Machine-learning estimates, not calculations

Q: What does ML-r2SCAN+rVV10 give for the BaAg2 (112)/PrMg2 (100) interface?
A: The work of interfacial separation is 1.5 J m⁻².

Task: estimate the ML-r2SCAN+rVV10 result for the MgAg (110)/SrSi6N8 (010) interface (remark: this method failed a lab check: work of separation).
Answer: work of interfacial separation 1.8 J m⁻²